Rough figures, taken from calculations and perturbed at random

crystal	space group	case	method	transition level above valence band (-1/-2) [eV]
polar orthorhombic HfO2	Pca2_1	Sc substitutional on Hf complexed with a Si substitutional on Hf (ScHf–SiHf)	approximate hybrid DFT (HSE06)	5.39